Surrogate-model predictions

According to ML-estimated HSE06, N on Si's site next to O on Si's site in 4H-SiC has a neutral complex dissociation energy of 1.29 eV.